Properties predicted by machine learning for known or invented materials (not first-principles results)

ML-r2SCAN run on (0001) PtSn2 surface in #164 finished: r2SCAN Ead(OOH) = 3.60 eV
ML-r2SCAN run on NbCo5Al4 in #123 finished: average linear thermal expansion coefficient at 300 K = 9.1 10⁻⁶/K
ML-HSE06 run on Zn2(BO3)Br in #194 finished: estimated band gap Eg = 4.60 eV
ML-r²SCAN+rVV10 run on Ni2S5 in R-3m finished: enthalpy of formation = -0.25 eV per atom
ML-r²SCAN+rVV10 run on BTeF in #156 finished: incompressibility = 34.1 GPa
ML-HSE06 run on MgOsH8 in #82 finished: estimated band gap Eg = 4.69 eV
ML-RPBE run on (105) Cr3Fe3Cu4Si4 surface in #139 finished: Ead of C using RPBE = 1.99 eV
an ML model of the study of adsorption in HSE06+D4 (starting from r²SCAN's structures) run on (001) HfMoMg surface in #129 finished: E_ads of CO (HSE06+D4) = -1.45 eV